Estimates, from a fitted model

compound | ML-estimated band gap [eV]
InHoO₃: 3.72
Cs₄Rb₂Hf₂SeCl₁₈: 3.69
SmSiTe3: 1.03
Mn2Si3O8: 5.26
CdSnAs0.6P1.4: 0.90
Al0.18Ga0.82P: 2.31
Li₂TiS₃: 1.48
Zn₀.₅₇Cd₀.₄₃Te: 1.90